Surrogate-model predictions

Formula  Symmetry  System  Theory  Remark  Result
zinc blende GaP  -  W–C defect pair (W$_\text{Ga}$–C$_\text{i}$)  estimated hybrid DFT (HSE06)  shallow levels aren't counted  (2+/+) CTL below the CBM 2.11 eV
cubic Y$_2$O$_3$  Ia-3  Cu–Y defect pair (Cu$_\text{i}$–Y$_\text{i}$)  estimated hybrid DFT (HSE06)  shallow levels aren't counted  (5+/4+) CTL below the CBM 4.4 eV
4H-SiC  P63mc  Ca on C's site next to interstitial F  ML-hybrid DFT (HSE06)  shallow levels aren't counted  (2-/3-) CTL below the CBM 0.23 eV
HfZrO4  Pc  In on Hf's site next to Sr on Hf's site, an ordered alloy  ML-estimated hybrid DFT (HSE06)  shallow levels aren't counted  (+/0) CTL below the CBM 4.97 eV
baddeleyite (ZrO$_2$)  -  S–F defect pair (S$_\text{O}$–F$_\text{i}$)  ML-hybrid DFT (HSE06)  shallow levels aren't counted  (6+/5+) CTL below the CBM 4.88 eV
tetragonal TiSrO$_3$  -  F–Re defect pair (F$_\text{O}$–Re$_\text{Ti}$)  estimated hybrid DFT (HSE06)  shallow levels aren't counted  (2+/+) CTL below the CBM 0.55 eV
zinc blende GaAs  F-43m  As–Ti defect pair (As$_\text{Ga}$–Ti$_\text{Ga}$)  ML-hybrid DFT (HSE06)  shallow levels aren't counted  (2+/+) CTL below the CBM 1 eV
β-Ga2O3  C2/m  Se on O's site next to a vacancy of Ga  surrogate hybrid DFT (HSE06)  shallow levels aren't counted  (0/-) CTL below the CBM 1.55 eV
monoclinic HfO2  P21/c  Mg on Hf's site next to interstitial Ni  surrogate hybrid DFT (HSE06)  shallow levels aren't counted  (0/-) CTL below the CBM 2.84 eV